Values estimated by a neural network for materials that may not exist (not simulated directly).

ML-HSE06 hybrid DFT run on Ba3Pb2ThO9 in P-3m1, (11-22) surface, from the bulk band edges finished: ionization energy = 5.52 eV